Estimates, from a fitted model

Columns: ML-estimated Debye temperature [K]; ML-estimated volume per atom [Å³ per atom]; ML-estimated thermal conductivity [W/mK]; ML-estimated highest Γ-point phonon frequency [wavenumbers]
DyNi2BIr2 (P6/mmm, #191) 329, 13.6, 18.2, 570
Mn3Mg2Ge3 354, 16.5, 3.43, 300
NaLi2Sb0.8As0.2 335, 20, 2.27, 340
GaTi3N2 628, 11.8, 8.3, 590
Ni6Mo6C0.98N0.02 500, 12.3, 9.9, 480
Pd0.2Ir0.8 381, 14.2, 107, 210
F4RePb3 157, 18.8, 5.6, 330
H4ISe5ON (Pna21) 160, 19.5, 0.81, 2200
Fe0.8CrGaO1.2 433, 11.7, 4.79, 520
Fe5B2.38P0.62 570, 9.5, 13.1, 670
Sr0.99Ba0.01Mn2As2 281, 23, 4.49, 230
CsHSeO3 182, 17.9, 0.86, 1600
Co0.1Fe0.9Rh6B3 375, 11.4, 9.2, 540
AlTiTe2 226, 25, 2.69, 360
NiTiAs (F-43m, #216) 382, 13.8, 5.1, 310
CuVNaO4 429, 11.9, 2.54, 880